tetragonal Sc3FeCo2 in P4/mmm by ML-r²SCAN => ε_1 at 633 nm 3.8
monoclinic Mg4Al2Zn15Si3 in C2/m by ML-r²SCAN => ε_1 at 633 nm -20.3
tetragonal CaYSc6 in P4/mmm by ML-r²SCAN => ε_1 at 633 nm -4.0
orthorhombic Ba2Ni4GaSn3 in Fmm2 by ML-r²SCAN => ε_1 at 633 nm -3.9